Estimates for ideal, clean interfaces

- B2 HoMg(110)/perovskite NdRhO₃(100): ML-estimated r2SCAN+rVV10 (remark: this method failed a lab check: work of separation) ideal work of separation (W_sep) 4.66 J m⁻²
- cubic ScB₁₂(100)/hexagonal GaN(101̄0): ML-estimated r2SCAN+rVV10 (remark: this method failed a lab check: work of separation) ideal work of separation (W_sep) 2.86 J m⁻²
- hexagonal Ti₂InN(0001)/hexagonal Hf₂S(0001): ML-estimated r2SCAN+rVV10 ideal work of separation (W_sep) 4.09 J m⁻²
- Pm-3m TiTc(110) on P6/mmm VB2(10-12): ML-estimated r2SCAN+rVV10 ideal work of separation (W_sep) 4.74 J m⁻²
- hexagonal WB₂(101̄2)/orthorhombic OsP₂(001): ML-estimated r2SCAN+rVV10 (remark: this method failed a lab check: work of separation) ideal work of separation (W_sep) 3.22 J m⁻²
- cubic TiIr₃(110)/cubic ZrB₁₂(100): ML-estimated r2SCAN+rVV10 ideal work of separation (W_sep) 5.03 J m⁻²
- Fm-3m Cu(100) on Fm-3m BaF2(110): ML-estimated r2SCAN+rVV10 (remark: this method failed a lab check: work of separation) ideal work of separation (W_sep) 0.43 J m⁻²
- cubic MgSe(100)/cubic BaZrO₃(110): ML-estimated r2SCAN+rVV10 ideal work of separation (W_sep) 0.93 J m⁻²
- hexagonal TaSi₂(101̄0)/cubic ScAl₃(110): ML-estimated r2SCAN+rVV10 ideal work of separation (W_sep) 2.68 J m⁻²
- monoclinic As₂Se₃(010)/trigonal Te(101̄0): ML-estimated r2SCAN+rVV10 ideal work of separation (W_sep) 0.32 J m⁻²
- P4/mmm TiAlN2(001) [rock salt (100)] on I4/m Ba2CaWO6(110): ML-estimated r2SCAN+rVV10 (remark: this method failed a lab check: work of separation) ideal work of separation (W_sep) 2.95 J m⁻²
- orthorhombic Co₂Si(001)/α-ZnAl₂S₄(110): ML-estimated r2SCAN+rVV10 (remark: this method failed a lab check: work of separation) ideal work of separation (W_sep) 1.71 J m⁻²
- orthorhombic CsPbBr₃(010)/cubic NaBr(100): ML-estimated r2SCAN+rVV10 ideal work of separation (W_sep) 0.37 J m⁻²
- P-6m2 TaN(10-10) on P6/mmm TaB2(10-11): ML-estimated r2SCAN+rVV10 ideal work of separation (W_sep) 1.93 J m⁻²
- cubic YZn(100)/fcc Co(110): ML-estimated r2SCAN+rVV10 ideal work of separation (W_sep) 3.81 J m⁻²
- orthorhombic BaI₂(100)/rhombohedral MnTiO₃(011̄2): ML-estimated r2SCAN+rVV10 ideal work of separation (W_sep) 0.5 J m⁻²
- tetragonal TiAl(101)/tetragonal Ta₂Se(001): ML-estimated r2SCAN+rVV10 ideal work of separation (W_sep) 1.19 J m⁻²
- hexagonal NbSi₂(0001)/trigonal Ta₂C(011̄1): ML-estimated r2SCAN+rVV10 ideal work of separation (W_sep) 3.88 J m⁻²
- hexagonal WC(101̄1)/orthorhombic BaZnF₄(110): ML-estimated r2SCAN+rVV10 (remark: this method failed a lab check: work of separation) ideal work of separation (W_sep) 1.78 J m⁻²
- tetragonal Ti₅Se₄(110)/trigonal CaCd₂P₂(101̄1): ML-estimated r2SCAN+rVV10 (remark: this method failed a lab check: work of separation) ideal work of separation (W_sep) 0.76 J m⁻²
- Pm-3m YbHg(110) on P63mc CdSe(11-20): ML-estimated r2SCAN+rVV10 (remark: this method failed a lab check: work of separation) ideal work of separation (W_sep) 1.39 J m⁻²
- MoSi2-type OsAl₂(101)/cubic MgSe₂(110): ML-estimated r2SCAN+rVV10 ideal work of separation (W_sep) 2.37 J m⁻²
- half-Heusler LiAlSi(110)/chalcopyrite CuAlTe₂(110): ML-estimated r2SCAN+rVV10 ideal work of separation (W_sep) 1.4 J m⁻²
- orthorhombic RuB₂(100)/orthorhombic ZrPtGe(001): ML-estimated r2SCAN+rVV10 ideal work of separation (W_sep) 3.81 J m⁻²
- hexagonal WC(112̄0)/β-ZrMo₂O₈(201̄): ML-estimated r2SCAN+rVV10 (remark: this method failed a lab check: work of separation) ideal work of separation (W_sep) 2.09 J m⁻²
- tetragonal CuAlS₂(110)/rhombohedral KPrO₂(101̄4): ML-estimated r2SCAN+rVV10 ideal work of separation (W_sep) 0.8 J m⁻²
- tetragonal TeO₂(101)/cubic PbTe(100): ML-estimated r2SCAN+rVV10 ideal work of separation (W_sep) 0.52 J m⁻²
- orthorhombic SiSe₂(010)/brownmillerite Ba₂In₂O₅(100): ML-estimated r2SCAN+rVV10 ideal work of separation (W_sep) 1.53 J m⁻²
- CsCl-type NdCd(110)/rhombohedral Al₂O₃(011̄2): ML-estimated r2SCAN+rVV10 (remark: this method failed a lab check: work of separation) ideal work of separation (W_sep) 1.42 J m⁻²
- hexagonal BeO(112̄0)/cubic ScAuSn(110): ML-estimated r2SCAN+rVV10 ideal work of separation (W_sep) 0.62 J m⁻²
- cubic Rb₃AuO(110)/tetragonal CuInS₂(110): ML-estimated r2SCAN+rVV10 ideal work of separation (W_sep) 0.9 J m⁻²
- rhombohedral LiPb(112̄0)/C40 NbGe₂(101̄0): ML-estimated r2SCAN+rVV10 ideal work of separation (W_sep) 1.58 J m⁻²